Estimates for ideal, clean interfaces

Pm-3m ScAl3(110) on Fm-3m ScSb(100)
functional: ML-predicted r2SCAN+rVV10
work of separation: 1.56 J/m²

B2 TiRe(111)/trigonal CaMg₂As₂(0001) junction
functional: ML-predicted r2SCAN+rVV10
remark: this method failed a lab check: work of separation
work of separation: 2.98 J/m²

tetragonal CrO₂(100)/trigonal BaSb₂O₆(11-20) junction
functional: ML-predicted r2SCAN+rVV10
remark: this method failed a lab check: work of separation
work of separation: 1.26 J/m²

tetragonal TiAl(001)/hexagonal TaSi₂(10-10) junction
functional: ML-predicted r2SCAN+rVV10
work of separation: 4.37 J/m²

C40 NbGe₂(0001)/trigonal GaAsO₄(0001) junction
functional: ML-predicted r2SCAN+rVV10
remark: this method failed a lab check: work of separation
work of separation: 2.11 J/m²

hcp Os(10-11)/trigonal TiS₂(0001) junction
functional: ML-predicted r2SCAN+rVV10
remark: this method failed a lab check: work of separation
work of separation: 2.09 J/m²

P63/mmc Tc(10-10) on Pm-3m VRh3(100)
functional: ML-predicted r2SCAN+rVV10
work of separation: 5.57 J/m²

bcc Na(110)/monoclinic Nb₆C₅(110) junction
functional: ML-predicted r2SCAN+rVV10
work of separation: 1.4 J/m²

Pt3Sn(111) on Y2Si2O7(111) (thortveitite structure)
functional: ML-predicted r2SCAN+rVV10
remark: this method failed a lab check: a work of adhesion's change between two substrates
work of separation: 0.86 J/m²

Pm-3m CuAu3(110) on P-4m2 InGaAs2(100) [zincblende (110)]
functional: ML-predicted r2SCAN+rVV10
remark: this method failed a lab check: work of separation
work of separation: 1.7 J/m²

tetragonal Nb₅Si₃(110)/α-Al(100) junction
functional: ML-predicted r2SCAN+rVV10
work of separation: 3.55 J/m²

tetragonal Ba₂Nb₅O₉(001)/cubic LaPd₃(100) junction
functional: ML-predicted r2SCAN+rVV10
work of separation: 2.6 J/m²

hexagonal NbAu₂(10-10)/fcc Au(111) junction
functional: ML-predicted r2SCAN+rVV10
work of separation: 3.81 J/m²

perovskite Ti₃AlN(110)/tetragonal HgCdTe₂(100) [zincblende (110)] junction
functional: ML-predicted r2SCAN+rVV10
remark: this method failed a lab check: work of separation
work of separation: 2.37 J/m²

Fm-3m Th(100) on Pnma Cr3C2(100)
functional: ML-predicted r2SCAN+rVV10
work of separation: 3.47 J/m²

tetragonal ZrO₂(001)/X₁-La₂SiO₅(100) junction
functional: ML-predicted r2SCAN+rVV10
work of separation: 1.74 J/m²

Cu₃Au(111) on Si-ended A15-type Mo₃Si(110)
functional: ML-predicted r2SCAN+rVV10
remark: this method has passed no lab check, and failed one on pairs that react
work of separation: 2.81 J/m²

Pt(111) on Li2O(110) (antifluorite structure)
functional: ML-predicted r2SCAN+rVV10
remark: this method failed a lab check: a work of adhesion's change between two substrates
work of separation: 1.39 J/m²

trigonal HfTe₂(0001)/orthorhombic Si₂N₂O(110) junction
functional: ML-predicted r2SCAN+rVV10
remark: this method failed a lab check: work of separation
work of separation: 0.47 J/m²

orthorhombic Ba₂ZnSb₂(010)/cubic MnS(100) junction
functional: ML-predicted r2SCAN+rVV10
work of separation: 0.69 J/m²

R-3m RbTbSe2(0001) on P63/mmc MoSe2(0001)
functional: ML-predicted r2SCAN+rVV10
work of separation: 0.26 J/m²

orthorhombic CaZrO₃(001)/sillenite Bi₁₂GeO₂₀(110) junction
functional: ML-predicted r2SCAN+rVV10
work of separation: 1 J/m²

cubic YH₂(111)/orthorhombic V₂B₃(111) junction
functional: ML-predicted r2SCAN+rVV10
work of separation: 2.14 J/m²

P63/mmc Hf3Al3C5(0001) on I4/mmm Bi2O2Te(112)
functional: ML-predicted r2SCAN+rVV10
remark: this method failed a lab check: work of separation
work of separation: 1.94 J/m²

P63/mmc Ti2InN(0001) on I4/mmm ZrAl3(101)
functional: ML-predicted r2SCAN+rVV10
work of separation: 3.76 J/m²

K(110) on SnO2(100) (rutile structure)
functional: ML-predicted r2SCAN+rVV10
remark: this method failed a lab check: a work of adhesion's change between two substrates
work of separation: 1.44 J/m²

Fd-3m MgRh2O4(110) on Fm-3m SnF3(110)
functional: ML-predicted r2SCAN+rVV10
work of separation: 2.49 J/m²

face-centered cubic Ni(100)/TaN(10-11) [P-62m] junction
functional: ML-predicted r2SCAN+rVV10
work of separation: 3.68 J/m²

cubic Rb₃AuO(110)/TiO₂(112) [I4₁/amd] junction
functional: ML-predicted r2SCAN+rVV10
work of separation: 0.67 J/m²

CuPd(110) on MgTiO3(10−14) (ilmenite structure)
functional: ML-predicted r2SCAN+rVV10
remark: this method failed a lab check: a work of adhesion's change between two substrates
work of separation: 1.1 J/m²

cubic YbHg(110)/orthorhombic TcP₃(100) junction
functional: ML-predicted r2SCAN+rVV10
remark: this method failed a lab check: work of separation
work of separation: 2.11 J/m²

hexagonal Y₅Ge₃(0001)/trigonal BaMg₂Bi₂(0001) junction
functional: ML-predicted r2SCAN+rVV10
remark: this method failed a lab check: work of separation
work of separation: 2.1 J/m²